- praseodymium copper titanium oxide Pr2CuTiO6 [#148]: ML-DFT-r2SCAN me* 2.46 mₑ
- rubidium lithium plutonium chloride RbLiPuCl5 [#15]: ML-r2SCAN+rVV10 me* 21.4 mₑ
- Cd3HgSe4 [Pmn21]: ML-r2SCAN+rVV10 me* 0.077 mₑ
- ThP2N4 [#5]: ML-DFT-r2SCAN me* 1.58 mₑ
- calcium hafnium tin nitride Ca2HfSnN4 [#12]: ML-r2SCAN+rVV10 me* 0.48 mₑ
- C12H4F6 [#15]: ML-r2SCAN+rVV10 me* 3.6 mₑ
- ordered BeAlGaTe1.5Se1.5 [#4]: ML-r2SCAN+rVV10 me* 0.50 mₑ
- magnesium metasilicate (MgSiO3) [#43]: ML-HSE06 with spin-orbit coupling where it matters, over all directions me* 0.45 mₑ
- V3Ga3Sb4O22 [#186]: ML-DFT-r2SCAN me* 7.2 mₑ
- NaTaSiO5 [#15]: ML-r2SCAN+rVV10 me* 1.22 mₑ
- CaSnN2 [Fdd2]: ML-r2SCAN+rVV10 me* 0.258 mₑ
- cesium manganese vanadium oxide Cs3Mn3V4O16 [#2]: ML-r2SCAN+U me* 11.1 mₑ